Predictions of a model fitted to DFT for real and hypothetical materials:

[ML-r²SCAN] In₃₂Ge₁₂Se₅₆ glass (remark: a learned potential made the glass): low-frequency dielectric constant = 18.9
[ML-r²SCAN] amorphous Si58P18H14N10 at 2.528 g/cm³ (remark: a learned potential made the glass): low-frequency dielectric constant = 15.9
[ML-r²SCAN] 72.6TeO₂·27.4La₂O₃ glass (remark: a learned potential made the glass): low-frequency dielectric constant = 17.8
[ML-r²SCAN] In₂₁Ge₅₀Te₂₉ glass (remark: a learned potential made the glass): low-frequency dielectric constant = 29.0
[ML-r²SCAN] 65.4SnO₂·13.6In₂O₃·9.9Ga₂O₃·11.1ZnO glass (remark: a learned potential made the glass): low-frequency dielectric constant = 14.6
[ML-r²SCAN] 35Al₂O₃·35.9B₂O₃·29.1SiO₂ glass (remark: a learned potential made the glass): low-frequency dielectric constant = 5.17
[ML-r²SCAN] 61.2ZrO₂·29.5TiO₂·9.3Bi₂O₃ glass (remark: a learned potential made the glass): low-frequency dielectric constant = 25.8
[ML-r²SCAN] amorphous Fe76La24 oxide (remark: a learned potential made the glass): low-frequency dielectric constant = 17.9